Estimates, from a fitted model

For each compound: ML-estimated Debye temperature θ_D [kelvins]; ML-estimated highest optical mode frequency [THz]; ML-estimated atomic volume [Å³/atom]; ML-estimated bulk modulus K [GPa]
As7Dy2Ni12 341 8.77 13.75 151
GaNa3P 306 10.00 24.5 28.0
cubic Co4InPr (F-43m) 273 7.73 15.64 113
AlCdHo 299 7.72 22.2 73
NaAs2Os2 240 9.27 17.84 85
PtSi4 422 13.2 15.53 150
VGaAu2 168 5.61 15.74 144
SiBiCu 203 12.2 22.0 56